Neural-network predictions (not first-principles results):

Crystal & Functional & Remark & Conduction band offset E_c(Al₀.₁₈₇₅Ga₀.₈₁₂₅Sb) − E_c(In₀.₁₂₅Al₀.₅Ga₀.₃₇₅As₀.₂₅Sb₀.₇₅) [eV] \\
\hline
In₀.₁₂₅Al₀.₅Ga₀.₃₇₅As₀.₂₅Sb₀.₇₅–AlₓGa₁₋ₓSb (x = 0.1875) heterointerface on InAs(110) & ML-HSE06 + SOC & this method failed a lab check & 0.0 \\